Crystal  Space group  Functional  Remark  Result
melt-quenched amorphous Ga–Si–Te–Se (5 at.% Ga, 21 at.% Si, 27 at.% Te and 47 at.% Se)  -  ML-r2SCAN+D3  a learned potential made the glass  formation energy -0.2 eV/atom
Au2In2Sr  I4/mmm  ML-r2SCAN  -  resistivity ρ at 300 K 19 μΩ-cm